Estimated by a model fitted to DFT

{"compound": "hexagonal Zr(0001)/hexagonal Cr2AlC(10-10) interface", "method": "ML-r²SCAN+rVV10", "separation work [J/m2]": 3.3}
{"compound": "C2/m Ni3Sn4(20-1) on P6/mmm HfB2(10-11)", "method": "ML-r²SCAN+rVV10", "separation work [J/m2]": 2.7}